Surrogate-model predictions for known or invented materials (not first-principles results):

La5Ge3 in I4/mcm, tetragonal, (0 0 1) slab
functional: an ML model of the study of adsorption in HSE06+D4 (starting from r2SCAN's structures)
H adsorption energy (HSE06+D4): -0.99 eV

Cs3HgI5 in Pbca, (010) surface
functional: an ML model of the study of adsorption in HSE06+D4 (starting from r2SCAN's structures)
S adsorption energy (HSE06+D4): 0.70 eV

BaAg5 in P6/mmm, (10-10) surface
functional: an ML model of the study of adsorption in HSE06 (starting from r2SCAN's structures)
ΔE_C* (HSE06): 3.94 eV

ScAu2In in Cmcm, (010) surface
functional: ML-BEEF-vdW, on RPBE's structures
E_ads(H) from BEEF-vdW: 0.22 eV

Nb3Co8Zn in P4/nmm, (111) surface
functional: an ML model of the study of adsorption in HSE06 (starting from r2SCAN's structures)
ΔE_H* (HSE06): -0.93 eV

Si5C2F12 in P-43m, cubic, (1 1 0) slab
functional: ML-RPBE
E_ad of N using RPBE: 2.04 eV

CuNbO3 in C2/m, monoclinic, (1 1 0) slab
functional: ML-DFT (r2SCAN)
E_ads(O) from r2SCAN: 1.52 eV

IrRh2C2 in P4/mbm, tetragonal, (2 0 1) slab
functional: ML-DFT (r2SCAN)
E_ads(F) from r2SCAN: -0.56 eV

Zr3TiGa2Au2 in Cmmm, (131) surface
functional: ML-DFT (r2SCAN)
E_ads of CH3 (r2SCAN): -0.31 eV

Ti6CuAl5 in Cmmm, orthorhombic, (1 0 0) slab
functional: ML-RPBE
E_ad of N using RPBE: -2.39 eV

Tm2Zr12Cd4Ru3 in Fmmm, orthorhombic, (0 0 1) slab
functional: ML-DFT (r2SCAN)
E_ads(H) from r2SCAN: -1.11 eV

MgCoGa4 in I4/mcm, tetragonal, (0 0 1) slab
functional: ML-DFT (r2SCAN)
E_ads(F) from r2SCAN: -1.82 eV

BaBi2O6 in Pmma, orthorhombic, (1 1 1) slab
functional: an ML model of the study of adsorption in HSE06+D4 (starting from r2SCAN's structures)
HSE06-D4 adsorption energy of OH: 1.00 eV

Zr10Sr7 in P-31m, (0001) surface
functional: an ML model of the study of adsorption in HSE06+D4 (starting from r2SCAN's structures)
F adsorption energy (HSE06+D4): -2.93 eV

Hf2Zr2ScTi4N9 in P2_1, monoclinic, (1 0 -2) slab
functional: ML-RPBE
E_ad of O using RPBE: -0.99 eV

Co4Si2N in Fd-3m, (311) surface
functional: ML-DFT (r2SCAN)
E_ads(N) from r2SCAN: -0.43 eV